# Values estimated by a neural network for real and hypothetical materials

monoclinic Ba4RuAg in No. 15 by ML-r2SCAN+rVV10 -> formation energy from the elements 0.01 eV/atom